Mo and Sc on each other's sites in Sc4MoN4 (I4/m) (charge: 0) was studied in ML-r2SCAN, where its E$_f$ (close antisite pair) equals 1.87 eV. AlBNb$_2$O$_{12}$PdPt (P2/c) (at 300 K) was studied in ML-r2SCAN, where its κ$_L$ (isotopically pure) equals 12.7 W/(m K). the (001) GdRh$_2$Si$_2$ surface (I4/mmm) was studied in ML-r2SCAN, where its workfunction equals 2.71 eV. palladium sulfide (P4$_2$/mmc) was studied in ML-r2SCAN (remark: without LO-TO splitting), where its highest phonon wavenumber at q = 0 (without LO–TO splitting) equals 410 cm^-1. Within ML-r2SCAN, CrO$_8$RbSe$_2$ (P-3) is found to have an optical permittivity ε$_{opt}$ of 3.00. a film of tetragonal PrSF(001) on cubic C(111) was studied in ML-r²SCAN+rVV10 with HSE06 band edges (remark: 4f levels left out), where its valence band offset ΔE$_v$ (positive if lower in C) equals -0.70 eV. Within ML-r²SCAN with HSE06 band edges, a Sn-site vacancy in B$_2$S$_4$Sn (Cccm) (remark: further charges may be stable) is found to have a transition level ε(-/0) measured from the VBM of 0.18 eV. Within ML-HSE06, Ga on the Ba site in Ba$_3$Ga$_2$N$_4$ (C2/c) (remark: further charges may be stable) is found to have a transition level ε(-/0) measured from the VBM of 1.62 eV. Within ML-r²SCAN+rVV10, Cr(110) on SrHfO3(001) (orthorhombic perovskite structure) (remark: this method failed a lab check) is found to have a work of interfacial separation per unit area of 2.05 J/m². Within ML-r2SCAN, NbTi on amorphous HfSiO4 (remark: a learned potential made the glass) is found to have a work of adhesion W$_{ad}$ for rigid separation of 2.79 J/m². Within ML-r²SCAN+rVV10, amorphous Sn64Ti25Ni11 oxide (remark: a learned potential made the glass) is found to have a density ρ of 5.93 g/cm^3. Within ML-r2SCAN, O in Ru at 800 K is found to have a grain boundary segregation free energy of -1.42 eV. Within ML-r²SCAN+rVV10, Ag$_6$BGe$_4$P$_{13}$Si$_4$ (I-4) is found to have an average LTC at 300 K excluding isotope scattering, from r2SCAN Boltzmann transport calculations of 1.27 W/(m K). amorphous Ta39La39Hf22 oxide was studied in ML-r²SCAN+rVV10 (remark: a learned potential made the glass), where its tensile modulus equals 96 GPa. A neutral O-site vacancy in AsO$_6$ScZn$_2$ (R3) (O-rich) was studied in ML-r2SCAN, where its E$_f$ equals 3.97 eV. Within ML-HSE06, KLiNpO$_4$ (I4mm) is found to have an estimated E$_{gap}$ of 3.48 eV.